# Approximate values from a learned model for real and hypothetical materials (not first-principles results)

When orthorhombic N₄Ni₇Sr₃ in Immm, #71 is calculated with ML-PBEsol, from the Fermi surface, the mean plasma frequency is 2.0 eV. When hexagonal MoRh₆W in P6̄m2, #187 is calculated with ML-r2SCAN meta-GGA, the plasma frequency is 4.9 eV. We ran ML-r2SCAN meta-GGA on tetragonal Ga₂IrSc₂ in P4/mbm, #127 and found that its plasma frequency is 3.7 eV. When tetragonal Ge₇In₇Mg₁₄Mo₂Ta₃ in I4̄m2, #119 is calculated with ML-r2SCAN meta-GGA, the plasma frequency is 2.2 eV. When cubic AgPdZnZr in F4̄3m, #216 is calculated with ML-r2SCAN meta-GGA, the plasma frequency is 4.7 eV. When tetragonal FeGa₂Rh₄Y in P4/mmm, #123 is calculated with ML-r2SCAN meta-GGA, the plasma frequency is 2.6 eV. We ran ML-r2SCAN meta-GGA on orthorhombic NiPt₂Sc in Cmcm, #63 and found that its plasma energy in r2SCAN is 3.8 eV. We ran ML-r2SCAN meta-GGA on rhombohedral Dy₆Fe₂Ga₁₇La₂Pt in R3̄m, #166 and found that its plasma frequency is 2.3 eV. We ran ML-r2SCAN meta-GGA on rhombohedral PdPt₂Sn₄ in R3̄m, #166 and found that its plasma frequency is 6.1 eV. We ran ML-r2SCAN meta-GGA on orthorhombic Ga₇Ge₂Pr₂₈Si₁₄Tc₇ in Cmmm, #65 and found that its plasma frequency is 1.4 eV. We ran ML-r2SCAN meta-GGA on orthorhombic La₅NiY₅Zn in Pmm2, #25 and found that its plasma frequency is 2.1 eV. When tetragonal NbNi₂Pd in P4/mmm, #123 is calculated with ML-r2SCAN meta-GGA, the plasma frequency is 4.1 eV. We ran ML-r2SCAN meta-GGA on hexagonal Lu₂P₂PtSn in P6̄m2, #187 and found that its plasma frequency is 3.9 eV. When Y2Au5Al8Si2 in Cmmm is calculated with ML-r2SCAN meta-GGA, the plasma frequency is 4.5 eV. When rhombohedral KOZr₆ in R3̄, #148 is calculated with ML-r2SCAN meta-GGA, the plasma frequency is 2.1 eV. When tetragonal AgY₂ in P4/mmm, #123 is calculated with ML-r2SCAN meta-GGA, the plasma frequency is 3.3 eV.